Estimated by a model fitted to DFT

[surrogate r2SCAN+rVV10] Fm-3m InTe(111) on P63/mmc NiSb(10-11): separation work = 1.58 J m⁻²
[surrogate r2SCAN+rVV10] Ir2Si(100)/ZrPtGe(100): separation work = 5.88 J m⁻²
[surrogate r2SCAN+rVV10] Ti3O(10-10)/Ag3Sn(100): separation work = 2.45 J m⁻²
[surrogate r2SCAN+rVV10] HfSi2(010)/Cd2GeAs4(001) (remark: this method failed a lab check: work of separation): separation work = 1.85 J m⁻²
[surrogate r2SCAN+rVV10] R32 Ni3Se2(10-11) on P4/nmm NaMgAs(101) (remark: this method failed a lab check: work of separation): separation work = 0.73 J m⁻²
[surrogate r2SCAN+rVV10] TiAl(101)/BaMg2P2(0001) (remark: this method failed a lab check: work of separation): separation work = 1.41 J m⁻²
[surrogate r2SCAN+rVV10] Na2Te(111)/SiO2(101) (I-42d): separation work = 1.43 J m⁻²
[surrogate r2SCAN+rVV10] W2B(211)/hexagonal NbN(10-10): separation work = 3.33 J m⁻²
[surrogate r2SCAN+rVV10] SrCO3(001)/CaI2(0001): separation work = 0.21 J m⁻²
[surrogate r2SCAN+rVV10] Fm-3m VH2(111) on Fm-3m KBr(110) (remark: this method failed a lab check: work of separation): separation work = 0.25 J m⁻²
[surrogate r2SCAN+rVV10] PrN(100)/ZnSiN2(010): separation work = 2.52 J m⁻²
[surrogate r2SCAN+rVV10] BiO2(100)/cubic C(110): separation work = 0.52 J m⁻²
[surrogate r2SCAN+rVV10] ZrNi3(0001)/Nb2AlC(0001): separation work = 4.8 J m⁻²
[surrogate r2SCAN+rVV10] P43212 ZnP2(001) on F-43m AlAs(100): separation work = 1.01 J m⁻²
[surrogate r2SCAN+rVV10] tetragonal YSi2(001)/PrPt2(111): separation work = 3.23 J m⁻²
[surrogate r2SCAN+rVV10] YB4(100)/TiAl(001): separation work = 3.15 J m⁻²